Approximate values: calculated results with some random noise added.

Property: metastable (2-/-) defect level above the top of the valence band; system: the (Sr_{Zr} + Ca_{Zr}) complex in monoclinic zirconium oxide (P2_1/c, no. 14) (remark: the host may rearrange around Ca_Zr–Sr_Zr(-2)); approximate DFT-HSE06 value: about 1.02 eV.
What does approximate r2SCAN+rVV10 with HSE06 band edges give for the barrier height for holes going from MgCl2 to Cu2ZnSiTe4 of a trigonal MgCl2 (0001)/tetragonal Cu2ZnSiTe4 (001) heterostructure? -4.75 eV.
At the approximate DFT-r2SCAN level, the binding energy ((Ca_{Ga}–In_{Ga})^{0} formed from Ca_{Ga}^{0} + In_{Ga}^{0}, > 0 is attractive) for the (In_{Ga} + Ca_{Ga}) complex in wurtzite gallium(III) nitride is 0.1 eV.
Checked the approximate DFT-r2SCAN activation energy of diffusion for Ga migration by the vacancy mechanism in Ni (Fm-3m, fcc, on Ni's site, paired with a vacancy of Ni) and got about 2.39 eV.
Entry for the (Hf_{Al} + Hf_{Al}) complex in wurtzite aluminum nitride (P6_3mc, no. 186): approximate DFT-HSE06 binding energy ((Hf_{Al}–Hf_{Al})^{2+} formed from Hf_{Al}^{+} + Hf_{Al}^{+}, > 0 is attractive) = about -0.5 eV.
